Estimates for ideal, clean interfaces

Task: estimate the surrogate r2SCAN+rVV10 result for Fm-3m InTe(111) on Fm-3m LaMg3(110).
Answer: work of separation 1.51 J/m²

Q: What does surrogate r2SCAN+rVV10 give for orthorhombic MoP2(111) on top of face-centered cubic Pt(100)?
A: The work of separation is 3.87 J/m².

Task: estimate the surrogate r2SCAN+rVV10 result for P4/mmm FeNi(001) on Pm-3m ZrRh3(111).
Answer: work of separation 4.35 J/m²

Task: estimate the surrogate r2SCAN+rVV10 result for cubic TaC(100) on top of cubic PbTiO3(100) (remark: this method failed a lab check: work of separation).
Answer: work of separation 1.51 J/m²

Q: What does surrogate r2SCAN+rVV10 give for tetragonal BaTiO3(110) on top of orthorhombic AlInN2(110) [wurtzite (10-10)]?
A: The work of separation is 2.02 J/m².

Task: estimate the surrogate r2SCAN+rVV10 result for β-ThCl4(100) on top of hexagonal CdSe(0001)A.
Answer: work of separation 0.45 J/m²

Q: What does surrogate r2SCAN+rVV10 give for face-centered cubic Pd(111) on top of hexagonal HfB2(11-20)?
A: The work of separation is 4.82 J/m².

Task: estimate the surrogate r2SCAN+rVV10 result for hexagonal SrAgP(10-12) on top of orthorhombic GeSe(100).
Answer: work of separation 0.87 J/m²

Task: estimate the surrogate r2SCAN+rVV10 result for hexagonal NiSb(10-11) on top of cubic PbF2(111) (remark: this method failed a lab check: work of separation).
Answer: work of separation 0.79 J/m²

Q: What does surrogate r2SCAN+rVV10 give for Pm-3m AuZn(111) on Pnma Sb2S3(100) (remark: this method failed a lab check: work of separation)?
A: The work of separation is 0.59 J/m².

Q: What does surrogate r2SCAN+rVV10 give for face-centered cubic Al(110) on top of cubic SrTl(110)?
A: The work of separation is 1.71 J/m².

Q: What does surrogate r2SCAN+rVV10 give for hexagonal Ru(0001) on top of rutile-type IrO2(101)?
A: The work of separation is 3.52 J/m².

Task: estimate the surrogate r2SCAN+rVV10 result for monoclinic Ti8Se3(001) on top of hexagonal NiSb(0001).
Answer: work of separation 3.35 J/m²

Task: estimate the surrogate r2SCAN+rVV10 result for P4/mmm TiAl(101) on R-3c IrF3(0001) (remark: this method failed a lab check: work of separation).
Answer: work of separation 4.26 J/m²

Q: What does surrogate r2SCAN+rVV10 give for Ca-terminated CaTiO3(010) (orthorhombic perovskite type) covered by TiN(001) (remark: this method failed a lab check: a work of adhesion's change between two substrates)?
A: The work of separation is 0.95 J/m².

Q: What does surrogate r2SCAN+rVV10 give for tetragonal Nb21S8(100) on top of trigonal TiTe2(0001)?
A: The work of separation is 1.44 J/m².

Task: estimate the surrogate r2SCAN+rVV10 result for cubic Si(110) on top of cubic antiperovskite K3OI(100).
Answer: work of separation 1.73 J/m²

Q: What does surrogate r2SCAN+rVV10 give for tetragonal Mo5Si3(100) on top of monoclinic TaTe2(20-1)?
A: The work of separation is 1.38 J/m².

Task: estimate the surrogate r2SCAN+rVV10 result for orthorhombic ZrSi(001) on top of B32 LiGa(111).
Answer: work of separation 1.48 J/m²

Q: What does surrogate r2SCAN+rVV10 give for hexagonal Mg(10-10) on top of body-centered cubic Li(110)?
A: The work of separation is 1.19 J/m².

Task: estimate the surrogate r2SCAN+rVV10 result for Pm-3m NbIr3(110) on Fm-3m K2PdCl6(110) (remark: this method failed a lab check: work of separation).
Answer: work of separation 2.15 J/m²

Task: estimate the surrogate r2SCAN+rVV10 result for high-temperature hexagonal BaAl2O4(0001) on top of cubic InAs(100).
Answer: work of separation 1.12 J/m²

Task: estimate the surrogate r2SCAN+rVV10 result for hexagonal TaSi2(0001) on top of rhombohedral LiPb(10-11).
Answer: work of separation 1.74 J/m²

Task: estimate the surrogate r2SCAN+rVV10 result for Cmcm Fe3Al2Si4(010) on Fm-3m YH2(111).
Answer: work of separation 2.07 J/m²

Task: estimate the surrogate r2SCAN+rVV10 result for MgCu2-type YNi2(110) on top of monoclinic HfTe3(001).
Answer: work of separation 2.07 J/m²

Q: What does surrogate r2SCAN+rVV10 give for Im-3m Ta(100) on P-6m2 WN(10-10)?
A: The work of separation is 4.1 J/m².

Task: estimate the surrogate r2SCAN+rVV10 result for hexagonal Ti2InN(0001) on top of hexagonal Hf5Si3(10-11).
Answer: work of separation 3.81 J/m²

Task: estimate the surrogate r2SCAN+rVV10 result for tetragonal Ta2Ni(211) on top of rhombohedral CdCl2(0001) (remark: this method failed a lab check: work of separation).
Answer: work of separation 1.05 J/m²

Task: estimate the surrogate r2SCAN+rVV10 result for hexagonal Re(0001) on top of hexagonal TaB2(0001).
Answer: work of separation 5.64 J/m²

Task: estimate the surrogate r2SCAN+rVV10 result for cubic PrB6(111) on top of P-Ti3AlC(111).
Answer: work of separation 3.87 J/m²

Task: estimate the surrogate r2SCAN+rVV10 result for L12 ThRh3(111) on top of calcium ferrite-type SrIn2O4(100) (remark: this method failed a lab check: work of separation).
Answer: work of separation 2.59 J/m²

Q: What does surrogate r2SCAN+rVV10 give for cubic ScAl3(100) on top of cubic ScN(100) (remark: this method failed a lab check: work of separation)?
A: The work of separation is 1.25 J/m².